Calculated results with some random noise added

[approximate DFT-HSE06] polar orthorhombic hafnium(IV) oxide in Pca21, La(Hf)-Si(Hf) (remark: the host may rearrange around La_Hf–Si_Hf(+1)): (0/+) defect level above the top of the valence band = 0.49 eV